# Approximate values from a learned model for materials that may not exist (not calculations)

an ML model of a learned potential gives a-Si0.54Mg0.33Al0.13O1.6 a ρ of 2.51 g/cm^3.
ML-r2SCAN+rVV10 with HSE06 band edges predicts that cubic GaN(111)A covered by zinc-blende ZnTe(110), lattice match 2 has a band offset VBM(ZnTe) − VBM(GaN) of 1.66 eV.
ML-r2SCAN+rVV10 gives F-43m SiGe(110) on R-3m Ca2SbI(10-11) (remark: this method failed a lab check) a W_sep of 0.75 J m-2.
ML-r2SCAN with HSE06 band edges gives ScPt/ZnTe(110) (remark: this method failed a lab check) a Φ_Bn of 0.88 eV.
ML-r2SCAN+rVV10 predicts that La(001) on La2SiO5(−101) (X1 oxyorthosilicate structure) (remark: this method failed a lab check) has a W_sep of 1.24 J m-2.
ML-r2SCAN+U predicts that rhombohedral Ni3Na3IO8 (R-3m) (remark: without LO-TO splitting) has a highest phonon wavenumber at q = 0 (without LO–TO splitting) of 621 cm⁻¹.
ML-r2SCAN+rVV10 with HSE06 band edges predicts that rhombohedral CdCN2(01-12) covered by tetragonal PdSe(100) has a band offset VBM(PdSe) − VBM(CdCN2) of 0.13 eV.
ML-DFT (r2SCAN) gives triclinic Mg31Hg16Sn15MoBr (P1) a predicted energy band gap of 0.00 eV.
ML-DFT (r2SCAN) predicts that the interface between crystalline RuTa and a-HfO2, with 4.5 interfacial O atoms per nm² (remark: a learned potential made the glass) has a work of separation W_sep without relaxation of 3.25 J m-2.
ML-r2SCAN with HSE06 band edges predicts that TiIr3/Si(110) (remark: this method failed a lab check) has a Φ_Bn of 0.60 eV.
ML-rev-vdW-DF2 gives rhombohedral Ge2SeCl2 (R3m) an enthalpy of formation of -0.56 eV per atom.
ML-r2SCAN+rVV10 gives a-Ge0.37S0.34Te0.15Sb0.14 (remark: a learned potential made the glass) a ρ of 4.51 g/cm^3.
ML-DFT (r2SCAN) predicts that a-Si0.83Ta0.13Sc0.04O2.04 (remark: a learned potential made the glass) has a predicted energy gap including band tails of 4.31 eV.
ML-r2SCAN+rVV10 gives a-Zn0.55Si0.39Sn0.06O1.45 (remark: a learned potential made the glass) an energy of formation from the elements of -2.25 eV per atom.
an ML model of a dielectric-dependent hybrid with spin–orbit coupling gives the β-AlGaO3–β-Al1.5Ga0.5O3 heterointerface, strained to β-In0.25Ga1.75O3 (−201) (remark: this method failed a lab check) a band offset CBM(β-Al1.5Ga0.5O3) − CBM(β-AlGaO3) of 0.37 eV.
ML-DFT (r2SCAN) gives the (201) surface of Cs2Zr3O6(O2) (Pmmn) a VBM depth below vacuum of 4.32 eV.
ML-r2SCAN+rVV10 gives a cubic SiGe(110)/rock-salt MgO(100) junction (remark: this method failed a lab check) a W_sep of 0.36 J m-2.
ML-DFT (r2SCAN) predicts that amorphous SiO2/HfO2 with a mixed-oxide dipole layer (50% Ac, 50% P) (remark: a learned potential made the glass; this method failed a lab check; the HfO2 is largely crystalline) has a threshold voltage shift ΔV_th of -0.501 V.
ML-r2SCAN+rVV10 with HSE06 band edges gives L12 HfIr3(110) on top of trigonal Te(10-10) (remark: this method failed a lab check) a Φ_Bn of 0.32 eV.
ML-r2SCAN+rVV10 predicts that a cubic ZrO2(111)/tetragonal Ba2ZnN2(001) junction (remark: this method failed a lab check) has a W_sep of 0.54 J m-2.
ML-DFT (r2SCAN) gives a neutral Ni vacancy in Mg15Co20Ni13 (R-3m) (Ni-rich) an E_form of 0.72 eV.
ML-DFT (r2SCAN) gives an isolated Cu solute atom in α-W an impurity solution energy relative to its pure element of 1.63 eV.
ML-hybrid DFT (HSE06) predicts that orthorhombic PdZr2Ca4Sr2S12 (Pbam) has a predicted energy band gap of 1.23 eV.
ML-r2SCAN+rVV10 predicts that orthorhombic PdMgS2 (Pna2_1) has a predicted energy band gap of 1.03 eV.